ML-r2SCAN+rVV10 gives Al₀.₈₁Hf₀.₁₁Mg₀.₀₈O₀.₉₀₅N₀.₄₀₇ glass (remark: a learned potential made the glass) a formation energy of -2.6 eV/atom.
ML-r2SCAN+rVV10 predicts that 55B₂O₃–27.9SiO₂–17.1SnO₂ glass (mol%) (remark: a learned potential made the glass) has a formation energy of -2.5 eV/atom.
ML-r2SCAN+rVV10 gives 63ZnO–30.8P₂O₅–6.2Al₂O₃ glass (mol%) (remark: a learned potential made the glass) a formation energy of -2.3 eV/atom.
ML-DFT-r2SCAN gives non-crystalline Fe₅₉Mg₁₇Al₁₂B₁₂ (remark: a learned potential made the glass) a formation energy of 0.0 eV/atom.
ML-DFT-r2SCAN gives non-crystalline Fe₈₀B₁₀Si₁₀ (remark: a learned potential made the glass) a formation energy of 0.0 eV/atom.
ML-r2SCAN+rVV10 predicts that 91.9HfO₂–8.1P₂O₅ glass (mol%) (remark: a learned potential made the glass) has a formation energy of -3.5 eV/atom.
ML-r2SCAN+rVV10 gives 88.9SiO₂–7.2P₂O₅–3.9B₂O₃ glass (mol%) (remark: a learned potential made the glass) a formation energy of -2.8 eV/atom.
ML-r2SCAN+rVV10 gives amorphous As19In8Te36Se37 (remark: a learned potential made the glass) a formation energy of -0.1 eV/atom.